Rough figures, taken from calculations and perturbed at random.

Using approximate r2SCAN+rVV10 with HSE06 band edges, we find that the hole barrier from the lower sheet into the upper for BiOCl on PtSeTe (remark: this method failed a lab check: barrier for holes) is 3.5 eV.
What does approximate r2SCAN with HSE06 band edges give for the electron barrier of the YGa6/GaAs (110) contact (remark: this method failed its lab check)? about 0.46 eV.
The value we adopt for the approximate DFT-HSE06 migration barrier (in all three dimensions) of vacancy-mediated Ge diffusion on the Ga sublattice in GaP (q=-2) is 2.26 eV.
The predicted segregation energy from the bulk for the P-for-Ge substitution at plane 2, site 1 (2 Ge + 2 Si coordination) in a-Ti0.50(Si,Ge)0.50-on-Si0.5Ge0.5 contact sample 2, using approximate r2SCAN (VASP, relaxed, k points: 4), is about -0.34 eV.
[approximate r2SCAN with hybrid band edges] The electron barrier for amorphous Sc0.6Al0.4O0.91N0.39 on 4H-SiC (remark: a learned potential made the glass; this method failed a lab check: barrier for electrons) is 0.7 eV.
In the case of Cu solute in Pd at 750 K, the segregation energy at the deepest site from approximate DFT-r2SCAN is about -0.57 eV.
The approximate r2SCAN with HSE06 band edges data give the electron barrier for ScAs on CdTe(001) (remark: this method failed a lab check: a barrier's change between two contacts on one III–V crystal; this method failed a lab check: a barrier's change between two nitrides or other such compounds on Si or Ge) as 0.73 eV.
